Estimates, from a fitted model

# ML-estimated hardness [GPa]; ML-estimated bulk modulus [GPa]; ML-estimated thermal conductivity [W m⁻¹ K⁻¹]; ML-estimated average atomic volume [Å³/atom]
Sr0.8845Eu0.0466B0.008Au2.061: 2.11 68 27 24
Nb0.4V0.6C: 31.6 291 34 10.0
Al5Lu3Te12: 2.13 31.8 1.2 31
MgB12: 38.3 200 33 7.7
ZnAsS: 3.14 46.1 4.0 21
CaPt6: 3.38 194 34 17.3
DyFe1.7Al1.3: 6.1 99 6.3 16.8
TaZrSi2: 11.5 169 22 16.3